Machine-learning estimates, not calculations

formula & space group & system & method & remark & result \\
\hline
wurtzite GaN & - & C_Ga-Y_Ga pair & surrogate HSE06 & shallow levels aren't counted & +1/0 charge-state transition energy above the VBM 3.04 eV \\
MoS2 & P63/mmc & H migration by the interstitial mechanism, bulk 2H, charge +1 & estimated r2SCAN & - & migration energy 0.84 eV \\
ZnTe & - & Au_i [+1], zinc-blende & ML-estimated r2SCAN & - & diffusion barrier 0.37 eV \\
monoclinic HfO2 & P21/c & As_Hf-Ca_Hf complex & ML-estimated HSE06 & - & neutral complex dissociation energy 2.88 eV \\